Machine-learning estimates, not calculations

formula  system  method  binding energy (positive if they attract) (Li_Be(0) + Cl_i(+1) → Li_Be–Cl_i(+1)) [eV]
alpha-BeO  Li-on-Be substitution and a single Cl interstitial on neighbouring sites  surrogate HSE06  1.58